Machine-learning estimates, not calculations

estimated HSE06 gives a Be–Mn defect pair (Be_Ga–Mn_i) in 3C-gallium phosphide (remark: shallow levels aren't counted) a (-/0) defect level above the top of the valence band of 1.75 eV. surrogate HSE06 predicts that a Te–Ni defect pair (Te_O–Ni_i) in ceria (CeO2) (remark: shallow levels aren't counted) has a (0/+) defect level above the top of the valence band of 2.45 eV. estimated HSE06 gives a F–Fe defect pair (F_O–Fe_i) in α-quartz germanium dioxide [P3121] (remark: shallow levels aren't counted) a (0/+) defect level above the top of the valence band of 3.74 eV. ML-estimated HSE06 predicts that a Sn–Ta defect pair (Sn_Al–Ta_Al) in corundum (alumina) (remark: shallow levels aren't counted) has a (2-/-) defect level above the top of the valence band of 7.52 eV. estimated HSE06 gives Ba on Zr's site next to Nb on Zr's site in monoclinic ZrO2 [P21/c] (remark: shallow levels aren't counted) a (+/2+) defect level above the top of the valence band of 0.54 eV. surrogate HSE06 predicts that an Al–Sr defect pair (Al_Hf–Sr_Hf) in monoclinic hafnium oxide [P21/c] (remark: shallow levels aren't counted) has a (3-/-) defect level above the top of the valence band of 1.98 eV. ML-estimated HSE06 gives a Ti–Zr defect pair (Ti_Sn–Zr_Sn) in cassiterite (tin dioxide) (remark: shallow levels aren't counted) a (+/2+) defect level above the top of the valence band of 0 eV. ML-HSE06 gives a Cd–F defect pair (Cd_Ga–F_O) in beta-gallium oxide [C2/m] (remark: shallow levels aren't counted) a (0/+) defect level above the top of the valence band of 0.53 eV. surrogate HSE06 predicts that a B–vacancy defect pair (B_Si–V_Si) in alpha-quartz silica (remark: shallow levels aren't counted) has a (0/+) defect level above the top of the valence band of 0.7 eV. estimated HSE06 gives a Cd–Hf defect pair (Cd_W–Hf_W) in 2H-tungsten disulfide [P63/mmc] (remark: shallow levels aren't counted) a (-/0) defect level above the top of the valence band of 0.16 eV. ML-HSE06 gives a Cd–vacancy defect pair (Cd_Zn–V_Se) in cubic zinc selenide (remark: shallow levels aren't counted) a (0/2+) defect level above the top of the valence band of 1.17 eV. estimated HSE06 predicts that a Be–Nb defect pair (Be_Si–Nb_Si) in hafnon (hafnium silicate) (remark: shallow levels aren't counted) has a (-/0) defect level above the top of the valence band of 1.36 eV. ML-HSE06 gives Au on Si's site next to interstitial Ni in diamond cubic Si [Fd-3m] (remark: shallow levels aren't counted) a (0/+) defect level above the top of the valence band of 0.2 eV. estimated HSE06 gives a Li–vacancy defect pair (Li_Si–V_Si) in zircon-type ZrSiO4 (remark: shallow levels aren't counted) a (4-/3-) defect level above the top of the valence band of 3.25 eV. ML-estimated HSE06 predicts that Nb on B's site next to P on B's site in BN [F-43m] (remark: shallow levels aren't counted) has a (-/0) defect level above the top of the valence band of 5.24 eV. ML-estimated HSE06 gives an Al–Ni defect pair (Al_Ga–Ni_i) in zinc-blende gallium arsenide [F-43m] (remark: shallow levels aren't counted) a (0/+) defect level above the top of the valence band of 0.19 eV. ML-estimated HSE06 predicts that an Al–Na defect pair (Al_Mg–Na_i) in MgO (magnesium oxide) [Fm-3m] (remark: shallow levels aren't counted) has a (0/2+) defect level above the top of the valence band of 6.33 eV. estimated HSE06 predicts that a S–Sn defect pair (S_Si–Sn_Ge) in zinc-blende Si0.5Ge0.5 (ordered alloy structure) (remark: shallow levels aren't counted) has a (+/2+) defect level above the top of the valence band of 0.44 eV. ML-estimated HSE06 predicts that a Ge–Mn defect pair (Ge_Al–Mn_Al) in wurtzite aluminum nitride [P63mc] (remark: shallow levels aren't counted) has a (2-/0) defect level above the top of the valence band of 5.15 eV. surrogate HSE06 predicts that an In–Y defect pair (In_Si–Y_C) in 4H-silicon carbide (remark: shallow levels aren't counted) has a (-/0) defect level above the top of the valence band of 1.99 eV. ML-predicted HSE06 predicts that a La–Mg defect pair (La_Be–Mg_Be) in wurtzite beryllium oxide [P63mc] (remark: shallow levels aren't counted) has a (-/+) defect level above the top of the valence band of 7.79 eV. ML-HSE06 gives interstitial Ga next to interstitial Ga in wurtzite GaN [P63mc] (remark: shallow levels aren't counted) a (4+/5+) defect level above the top of the valence band of 0.84 eV. ML-predicted HSE06 gives N on O's site next to P on O's site in wurtzite ZnO [P63mc] (remark: shallow levels aren't counted) a (+/2+) defect level above the top of the valence band of 1.25 eV. ML-predicted HSE06 predicts that a K–As defect pair (K_B–As_i) in cubic boron arsenide (remark: shallow levels aren't counted) has a (-/0) defect level above the top of the valence band of 0.91 eV. estimated HSE06 gives a B–Ca defect pair (B_Sr–Ca_Sr) in tetragonal strontium titanate [I4/mcm] (remark: shallow levels aren't counted) a (+/2+) defect level above the top of the valence band of 0.36 eV. surrogate HSE06 gives a La–K defect pair (La_Ti–K_i) in anatase (titanium dioxide) (remark: shallow levels aren't counted) a (0/+) defect level above the top of the valence band of 0.95 eV. ML-HSE06 predicts that Hf on Cu's site next to I on O's site in Cu2O [Pn-3m] (remark: shallow levels aren't counted) has a (+/2+) defect level above the top of the valence band of 0.72 eV. ML-predicted HSE06 gives a N–K defect pair (N_O–K_i) in hexagonal lanthanum oxide [P-3m1] (remark: shallow levels aren't counted) a (+/3+) defect level above the top of the valence band of 1.82 eV. surrogate HSE06 gives an As–Na defect pair (As_Si–Na_i) in β-silicon nitride (remark: shallow levels aren't counted) a (0/2+) defect level above the top of the valence band of 2.56 eV. ML-predicted HSE06 predicts that a Co–H defect pair (Co_i–H_i) in ordered Hf0.5Zr0.5O2 [Pc] (ordered alloy structure) (remark: shallow levels aren't counted) has a (0/2+) defect level above the top of the valence band of 3.74 eV. estimated HSE06 predicts that a Si–Sr defect pair (Si_Mo–Sr_Mo) in molybdenite (molybdenum disulfide) [P63/mmc] (remark: shallow levels aren't counted) has a (3-/2-) defect level above the top of the valence band of 1.42 eV. estimated HSE06 predicts that Ca on Sc's site next to interstitial vanadium (V, which isn't a vacancy) in cubic Sc2O3 [Ia-3] (remark: shallow levels aren't counted) has a (2-/-) defect level above the top of the valence band of 5.56 eV.